Surrogate-model predictions

F-43m NdPdBi(100) on P-421m AgYTe2(100) by ML-r²SCAN+rVV10 -> work per unit area to separate the interface into two free surfaces 0.94 J m⁻²
scandium(III) sulfide (001) grown on scandium niobate (110) by ML-r²SCAN+rVV10 -> work per unit area to separate the interface into two free surfaces 0.84 J m⁻²
TaRu(110) grown on zinc gallate (100) by ML-r²SCAN+rVV10 (remark: this method failed a lab check: work of separation) -> work per unit area to separate the interface into two free surfaces 3.28 J m⁻²
YbHg(100) grown on magnesium ditelluride (100) by ML-r²SCAN+rVV10 (remark: this method failed a lab check: work of separation) -> work per unit area to separate the interface into two free surfaces 2.68 J m⁻²